Estimates for ideal, clean interfaces

cubic ZnS(110) on PtO2(110) / ML-predicted r2SCAN+rVV10 / work of separation: 1.28 J/m²
BaMoO3(110) on InGaP2(100) [zincblende (110)] / ML-predicted r2SCAN+rVV10 (remark: this method failed a lab check: work of separation) / work of separation: 1.31 J/m²
Ti(0001) on MoO3(100) (molybdite structure) / ML-predicted r2SCAN+rVV10 (remark: this method failed a lab check: a work of adhesion's change between two substrates) / work of separation: 4.89 J/m²
Ba2HfS4(001) on ferroelectric orthorhombic ZrO2(110) / ML-predicted r2SCAN+rVV10 / work of separation: 1.36 J/m²
Pbcn MgTe2O5(001) on F-43m BeSe(110) / ML-predicted r2SCAN+rVV10 / work of separation: 0.49 J/m²
MgS(100) on MgRh2O4(100) / ML-predicted r2SCAN+rVV10 / work of separation: 1.52 J/m²
YB6(110) on Ba2NF(10-14) / ML-predicted r2SCAN+rVV10 (remark: this method failed a lab check: work of separation) / work of separation: 2.5 J/m²
TiGe2(111) on PbClF(001) / ML-predicted r2SCAN+rVV10 (remark: this method failed a lab check: work of separation) / work of separation: 0.32 J/m²
Y(0001) on YTaO4(010) (M′-fergusonite structure) / ML-predicted r2SCAN+rVV10 (remark: this method failed a lab check: a work of adhesion's change between two substrates) / work of separation: 1.55 J/m²
hexagonal NbN(10-10) on Cs2ZrCl6(100) / ML-predicted r2SCAN+rVV10 (remark: this method failed a lab check: work of separation) / work of separation: 0.22 J/m²
BeTe(110) on Rb2O(110) / ML-predicted r2SCAN+rVV10 / work of separation: 0.46 J/m²
I4/mcm Hf2Si(211) on P63/mmc Er(0001) / ML-predicted r2SCAN+rVV10 / work of separation: 2.89 J/m²
I-4 Zr3Te(110) on I4/mmm Y2BiO2(001) / ML-predicted r2SCAN+rVV10 / work of separation: 3.22 J/m²
Pm-3m FeCo(110) on I-42d CuAlSe2(110) / ML-predicted r2SCAN+rVV10 (remark: this method failed a lab check: work of separation) / work of separation: 1.66 J/m²
TaS2(0001) on LuMg(110) / ML-predicted r2SCAN+rVV10 / work of separation: 2.75 J/m²
SrMoO4(001) on AgIn5Se8(001) / ML-predicted r2SCAN+rVV10 / work of separation: 0.26 J/m²
ScAl3(100) on NdHg(110) / ML-predicted r2SCAN+rVV10 / work of separation: 2.04 J/m²
SrPd2(100) on Cr3C2(001) / ML-predicted r2SCAN+rVV10 / work of separation: 2.93 J/m²
Ti2GaN(10-10) on CuAu(101) / ML-predicted r2SCAN+rVV10 / work of separation: 2.22 J/m²
ZnSnAs2(100) on Ba2PbO4(001) / ML-predicted r2SCAN+rVV10 / work of separation: 1 J/m²
Ni2B(101) on Fe3Al(100) / ML-predicted r2SCAN+rVV10 / work of separation: 4.44 J/m²
CoSn2(101) on Nb2C(100) / ML-predicted r2SCAN+rVV10 / work of separation: 2.9 J/m²
Cmcm ScSi(010) on Pm-3m LaAlO3(110) / ML-predicted r2SCAN+rVV10 (remark: this method failed a lab check: work of separation) / work of separation: 1.92 J/m²
ScPt(111) on PtAl(111) / ML-predicted r2SCAN+rVV10 / work of separation: 3.42 J/m²